Sc8GePb3O20 (P4/mbm) | ML-r2SCAN | total (electronic + ionic) dielectric constant 22.1
silver bismuth sulfide (I41/amd), (112) slab, from the bulk band edges | ML-r2SCAN | IP 4.65 eV
a-LaO0.93N0.38 | ML-r2SCAN (remark: a learned potential made the glass) | static dielectric constant 27.6
Ca4ZnO5 (R-3m) | ML-HSEsol | E_form -2.77 eV per atom
NbSn2 on GaN(10-10) | ML-r2SCAN with HSE06 band edges (remark: this method failed a lab check) | electron injection barrier 0.87 eV
Pt2Si(100) (ThH2 type)/K(110) interface | ML-r2SCAN+rVV10 (remark: this method failed a lab check) | separation work 1.57 J/m^2
Zn0.25Cd0.75Se/Cd0.375Mg0.625Se on GaAs(001) | ML-HSE06 with spin–orbit coupling (remark: this method failed a lab check) | conduction-band offset (second layer minus the first layer) 0.59 eV
yttrium tantalate (P21/c), N-for-O substitution, optimal growth conditions for forming the defect | ML-r2SCAN with HSE06 band edges (remark: further charges may be stable) | formation energy ΔE_f with the Fermi level at the center of the bandgap 1.61 eV
amorphous Ge43Sr34Be23 oxide | ML-HSE06 (remark: a learned potential made the glass) | predicted bandgap with tail states 4.80 eV
tetragonal HfH2(101) grown on cubic TbAs(100), coincidence cell 2 | ML-r2SCAN+rVV10 (remark: this method failed a lab check) | ideal work of separation (W_sep) 1.34 J/m^2
orthorhombic Ta3S2(010) contact to rhombohedral Bi2Te2S(0001) | ML-r2SCAN+rVV10 with HSE06 band edges (remark: this method failed a lab check) | electron injection barrier -0.34 eV
Ta6Nb3Pd6Rh (Immm) | ML-r2SCAN | unscreened plasma frequency 4.97 eV
a-In17Ge42Te41 | ML-r2SCAN+rVV10 (remark: a learned potential made the glass) | Young's modulus of elasticity 36.6 GPa
orthorhombic DyCl3(001) grown on tetragonal BaTiO3(100) | ML-r2SCAN+rVV10 (remark: this method failed a lab check) | ideal work of separation (W_sep) 0.36 J/m^2
Sc3FeC4/BP(110) | ML-r2SCAN with HSE06 band edges (remark: this method failed a lab check) | electron injection barrier 1.28 eV
VSi2 on GaN(10-10) | ML-r2SCAN with HSE06 band edges (remark: this method failed a lab check) | electron injection barrier 0.66 eV